Estimated by a model fitted to DFT

Crystal & Method & Remark & Ideal work of separation (W_sep) [J/m²] \\
\hline
film of Co2FeAl (100) [Fm-3m] on InS (100) [Pnnm] & ML-predicted r2SCAN+rVV10 & this method failed a lab check: work of separation & 2.28 \\